# Learned estimates of DFT results for known or invented materials (not calculations)

When tetragonal Hg2Zn2MgS5 (I-4m2) is calculated with ML-r2SCAN + spin-orbit coupling, the spin-orbit-induced spin splitting in the conduction band is 0 meV.